Estimated by a model fitted to DFT

ZnO (P63mc), Ga migration by the interstitial mechanism, wurtzite, charge +1 by ML-predicted r2SCAN -> energy barrier for diffusion (excluding formation) 0.78 eV
monoclinic HfO2, N occupying one O site directly beside Be at an interstitial site by estimated HSE06 -> neutral complex dissociation energy 3.01 eV
Hf0.5Zr0.5O2 in hafnia's polar orthorhombic form, with Hf and Zr in alternate (001) planes, Ti replacing a Hf atom next to interstitial N by ML-estimated HSE06 -> pair binding energy for a Fermi level at the host's own trapped hole's level 0.16 eV
wurtzite GaN, Mg on Ga's site next to a vacancy of N by ML-HSE06 (remark: shallow levels aren't counted) -> transition level above valence band (+2/0) 0.77 eV